crystal; space group; method; lowest plasmon excitation energy [eV]
La₆Tm₂TeSe₂S; C2/m, no. 12; ML-r2SCAN+rVV10; 12.1
CaPd₂SnS₄; Cm, no. 8; ML-r2SCAN; 17.1